Neural-network predictions for materials that may not exist (not calculations).

According to ML-DFT-HSE06, BiHoSrBaO$_{6}$ (P1) (remark: 4f levels left out) has an estimated band gap of 3.64 eV. According to ML-DFT-HSE06, ScBiSr$_{2}$O$_{6}$ (R-3) has an estimated band gap of 3.79 eV. According to ML-DFT-HSE06, Mg$_{2}$Rb$_{2}$TeO$_{6}$ (C2/m) has an estimated band gap of 4.77 eV. At the ML-DFT-HSE06 level, Np$_{3}$AlK$_{4}$S$_{8}$ (R-3m) shows an estimated band gap of 0.91 eV. At the ML-evGW0 level, PbCa$_{4}$S$_{5}$ (C2/m) shows an estimated band gap of 3.91 eV. At the ML-DFT-HSE06 level, K$_{16}$Si$_{8}$TeSe$_{7}$S$_{16}$ (P-1) shows an estimated band gap of 3.45 eV. According to ML-DFT-HSE06, HfV$_{3}$Sb$_{2}$Pd$_{16}$ (P-43m) has an estimated band gap of 0.00 eV. At the ML-DFT-HSE06 level, Zn$_{2}$VO$_{7}$As (P1) shows an estimated band gap of 4.30 eV. At the ML-DFT-HSE06 level, BeLi$_{2}$GeS$_{4}$ (I-42m) shows an estimated band gap of 3.19 eV. According to an ML model of an optimally tuned hybrid with spin-orbit coupling, InZn$_{2}$AgS$_{4}$ (P2$_{1}$/m) has an estimated band gap of 2.35 eV. At the ML-DFT-HSE06 level, Ta$_{3}$ScN$_{6}$ (P6$_{3}$22) shows an estimated band gap of 1.78 eV. At the ML-GW (G₀W₀@r2SCAN) level, Zn$_{2}$CdSrSe$_{4}$ (I-4) shows an estimated band gap of 2.47 eV. At the ML-DFT-HSE06 level, W$_{3}$Lu$_{2}$O$_{12}$ (Pbcn) shows an estimated band gap of 6.35 eV. At the ML-DFT-HSE06 level, AgCr2S4 (Fd-3m) shows an estimated band gap of 0.00 eV. According to ML-DFT-HSE06, C$_{2}$H$_{3}$BF$_{4}$LiN (P2$_{1}$/c) has an estimated band gap of 8.53 eV. At the ML-DFT-HSE06 level, CsRb2HgF6 (P-1) shows an estimated band gap of 1.72 eV.